CoAl(100) (Pm-3m)/HoNiSb(100) (F-43m); ML-r2SCAN+rVV10 with HSE06 band edges (remark: this method failed a lab check; 4f levels left out); electron barrier: 0.23 eV
trigonal V2CSe2 (space group P-3m1); ML-r2SCAN+rVV10; plasma frequency: 2.17 eV
CdSe–GaAs heterointerface grown on GaAs(001); ML-HSE06 with spin–orbit coupling (remark: this method failed a lab check); electron barrier from the first layer into the second: 0.60 eV
interface between MgEr and BeTe(110); ML-r²SCAN; interface energy: -1.01 J/m²
rhombohedral In4GeSe2 (space group R-3m), (0001) surface plane; ML-r²SCAN; surface energy: 0.16 J/m²
interface between crystalline Mo3W and a-HfO2; ML-r²SCAN (remark: a learned potential made the glass; this method failed a lab check); effective work function: 3.93 eV
interface between Ta and GaN(10-10); ML-r²SCAN; interface energy: 0.45 J/m²
K2PdH6 (space group Fm-3m), (100) surface; ML-r2SCAN+rVV10; ionization energy: 5.53 eV
rhombohedral Na3CaLa3Te7 (space group R3m); ML-r2SCAN+rVV10; shear modulus: 17.7 GPa
amorphous SiO2/HfO2 with an oxide layer of 75% Ca and 25% Lu; ML-r²SCAN (remark: a learned potential made the glass; this method failed a lab check; the HfO2 is largely crystalline); threshold shift: -0.737 V
MnNi3Sb9Te3Ru2 (space group I4mm); ML-r²SCAN; phonon-limited resistivity at 300 K: 54 μΩ cm
interface between Sr3Nb and a-Al2O3; ML-r²SCAN (remark: a learned potential made the glass; this method failed a lab check); effective work function: 3.28 eV